# Machine-learning estimates for known or invented materials (not calculations)

When monoclinic Cu3Ti9Hf6Sm4Ac12 (space group Cm) is calculated with ML-r2SCAN meta-GGA, the formation energy is 0.07 eV per atom.
We ran ML-r²SCAN+rVV10 on trigonal As9Cl (space group P3) and found that its formation energy is -0.11 eV per atom.
When trigonal GaCrVN (space group P-3m1) is calculated with ML-r2SCAN meta-GGA, the formation energy is -0.65 eV per atom.
We ran ML-r2SCAN meta-GGA on Ge2B2H2C2O3 (space group C2/m) and found that its formation energy is -1.06 eV per atom.
When tetragonal Ni3BeCa4F16 (space group I4/mcm) is calculated with ML-r2SCAN meta-GGA, the formation energy is -3.39 eV per atom.
We ran ML-r2SCAN meta-GGA on cubic ReH2 (space group Pa-3) and found that its formation energy is 0.26 eV per atom.
When Ba3GeO (space group P63cm) is calculated with ML-HSE06 hybrid DFT, the formation energy is -1.38 eV per atom.
We ran ML-r2SCAN meta-GGA on trigonal PbIF (space group P-3m1) and found that its formation energy is -1.58 eV per atom.
When tetragonal NiCr2Cs2F11 (space group I4/mmm) is calculated with ML-r2SCAN meta-GGA, the formation energy is -2.93 eV per atom.
When tetragonal Sn2LuSi2 (space group P4/mmm) is calculated with ML-r2SCAN meta-GGA, the formation energy is -0.10 eV per atom.
When tetragonal Pt2Pd2SeS3 (space group P-4m2) is calculated with ML-r²SCAN+rVV10, the formation energy is -0.41 eV per atom.
We ran ML-r2SCAN meta-GGA on orthorhombic GaY3N4 (space group Cmmm) and found that its formation energy is -1.42 eV per atom.
When V2Ni9Rh (space group P4/mmm) is calculated with ML-r2SCAN meta-GGA, the formation energy is -0.11 eV per atom.
We ran ML-r2SCAN meta-GGA on orthorhombic Rh6Ti5Mg (space group Immm) and found that its formation energy is -0.80 eV per atom.
We ran ML-r2SCAN meta-GGA on orthorhombic Rh4Sr3As4 (space group Immm) and found that its formation energy is -0.91 eV per atom.
When tetragonal Bi5Ca8I (space group I-4) is calculated with ML-r²SCAN+rVV10, the formation energy is -1.16 eV per atom.